Properties predicted by machine learning.

ML-DFT-r2SCAN gives the (10-12) face of Li2MgRh4 (space group P63/mmc) a vacuum work function of 3.91 eV.